{"compound": "tetragonal Sr2Rh3ZnAs4", "space_group": "P-4m2, #115", "method": "ML-r²SCAN", "highest plasma frequency [eV]": 4.69}
{"compound": "V4ZnFeN2", "space_group": "P-6m2", "method": "ML-r²SCAN", "highest plasma frequency [eV]": 2.50}